Estimated by a model fitted to DFT

Calculations on indium replacing a hafnium atom next to niobium at a hafnium site in monoclinic HfO2 with ML-HSE06 yield a neutral complex dissociation energy of 3.52 eV.
Calculations on Al on the Si sublattice in the first coordination shell of the Ag_Si substitutional defect in α-quartz SiO2 (space group P3221) with surrogate HSE06 yield a binding energy (positive if they attract) (between neutral defects) of 1.29 eV.
With ML-HSE06, we obtain for B on Si's site next to F on C's site in 4H-SiC a complex binding energy with E_F at the conduction band's bottom of 1.25 eV.
With surrogate HSE06, we obtain for the Fe_i-O_i complex in Si-I a binding energy with pair and constituents neutral of 0.43 eV.
With estimated HSE06, we obtain for the 1NN complex of an interstitial Ni atom with a single Y atom replacing Ga in wurtzite GaN a pair binding energy for a Fermi level at the conduction band's bottom of 0.21 eV.
With ML-HSE06, we obtain for the first-neighbour pair formed by the Ga_Si substitutional defect and Al substituting for Si in β-Si3N4 a pair binding energy (Al_Si(0) + Ga_Si(-1) → Al_Si–Ga_Si(-1)) of 0.2 eV.
With estimated HSE06, we obtain for Fe substituting for Al paired with an I_N substitution in wurtzite AlN a binding energy at E_F = the valence band's top of 0 eV.
Calculations on the Ca_Al-Ga_O complex in alpha-Al2O3 with estimated HSE06 yield a binding energy, neutral complex from neutral partners of 3.86 eV.
With surrogate r2SCAN, we obtain for Pd migration by the interstitial mechanism in Ga2O3 (space group C2/m) (β-phase, charge +2) a hopping barrier for long-range diffusion of 0.78 eV.
Calculations on the -1 state of diffusing As interstitials in WS2 (bulk 2H) with ML-predicted r2SCAN yield a kinetic barrier to long-range diffusion of 0.98 eV.
Calculations on the O vacancy as a nearest neighbour of a vacancy left by a missing O atom in monoclinic ZrO2 (space group P21/c) with ML-HSE06 (remark: shallow levels aren't counted) yield a thermodynamic charge transition level (0/-1) from the valence band of 4.79 eV.
Calculations on In on interstitial sites [+3] in rutile GeO2 with ML-estimated r2SCAN yield a migration enthalpy of 0.64 eV.
Calculations on Sr on O's site next to W on Ti's site in tetragonal SrTiO3 (space group I4/mcm) with surrogate HSE06 yield a binding energy (positive if they attract) (Sr_O(0) + W_Ti(+1) → Sr_O–W_Ti(+1)) of 0.49 eV.
Calculations on Zn substituting for Y next to one Y atom in place of a host O atom in cubic Y2O3 with estimated HSE06 yield a binding energy, neutral complex from neutral partners of 5.31 eV.